## amorphous 57.4Al₂O₃–27.8Lu₂O₃–14.8TiO₂ (mol%)
ML-r2SCAN+rVV10 results
remark: a learned potential made the glass
per-atom formation energy: -3.40 eV atom⁻¹

## a-Ni₈₁Pd₈N₅P₆
ML-r²SCAN results
remark: a learned potential made the glass
per-atom formation energy: 0.06 eV atom⁻¹

## a-Sb₂₂As₁₀Te₆₈
ML-r2SCAN+rVV10 results
remark: a learned potential made the glass
per-atom formation energy: 0.05 eV atom⁻¹

## amorphous Ti41Si24Mo20Hf15 oxide
ML-r2SCAN+rVV10 results
remark: a learned potential made the glass
per-atom formation energy: -3.05 eV atom⁻¹

## amorphous Y28Sb17S55
ML-r2SCAN+rVV10 results
remark: a learned potential made the glass
per-atom formation energy: -1.41 eV atom⁻¹

## a-P₅₄Te₄₆
ML-r2SCAN+rVV10 results
remark: a learned potential made the glass
per-atom formation energy: 0.18 eV atom⁻¹

## amorphous 57.5Ta₂O₅–33.3ZnO–9.2Al₂O₃ (mol%)
ML-r2SCAN+rVV10 results
remark: a learned potential made the glass
per-atom formation energy: -2.87 eV atom⁻¹

## amorphous 82TiO₂–18TeO₂ (mol%)
ML-r2SCAN+rVV10 results
remark: a learned potential made the glass
per-atom formation energy: -2.89 eV atom⁻¹

## amorphous 81.7SiO₂–18.3La₂O₃ (mol%)
ML-r2SCAN+rVV10 results
remark: a learned potential made the glass
per-atom formation energy: -3.25 eV atom⁻¹

## a-Ge₂₇Si₁₀Se₆₃
ML-r2SCAN+rVV10 results
remark: a learned potential made the glass
per-atom formation energy: -0.25 eV atom⁻¹

## a-Si₀.₆₇Zr₀.₃₃O₀.₈N₀.₈
ML-r2SCAN+rVV10 results
remark: a learned potential made the glass
per-atom formation energy: -2.15 eV atom⁻¹

## amorphous 45.5GeO₂–19.8Lu₂O₃–34.7HfO₂ (mol%)
ML-r2SCAN+rVV10 results
remark: a learned potential made the glass
per-atom formation energy: -2.94 eV atom⁻¹